Machine-learning estimates, not calculations

formula, functional, remark, work of separation [J/m²]
Ti8C5 (0001) on a SrSb2O6 (11-20) substrate, surrogate r2SCAN+rVV10, this method failed a lab check: work of separation, 5.2
ZrIr3 (100) on a Cu2CdGeSe4 (001) substrate, surrogate r2SCAN+rVV10, this method failed a lab check: work of separation, 2.6
ThP (100) on a Zn (0001) substrate, surrogate r2SCAN+rVV10, -, 1.4
TaC (001) covered by Ir (001), surrogate r2SCAN+rVV10, "this method has passed no lab check, and failed one on pairs that react", 4.2
Pm-3m YZn(100) on Fd-3m Ge(111), surrogate r2SCAN+rVV10, this method failed a lab check: work of separation, 2.8
Ta2O5 (100) on a Cs2O (0001) substrate, surrogate r2SCAN+rVV10, -, 0.5
TaSi2 (10-11) on a PbTe (111) substrate, surrogate r2SCAN+rVV10, this method failed a lab check: work of separation, 0.9
BaZnOS (110) on a MgSe2 (110) substrate, surrogate r2SCAN+rVV10, -, 1.4
LuIr2 (100) on a Cs2TeBr6 (100) substrate, surrogate r2SCAN+rVV10, this method failed a lab check: work of separation, 0.6
Zr2Si (001) on a tetragonal MoO2 (001) substrate, surrogate r2SCAN+rVV10, -, 4.4
Nb2AlC (0001) on a cubic GaN (111)B substrate, surrogate r2SCAN+rVV10, this method failed a lab check: work of separation, 4.8
YbHg (110) on a ZrSiS (001) substrate, surrogate r2SCAN+rVV10, -, 1.4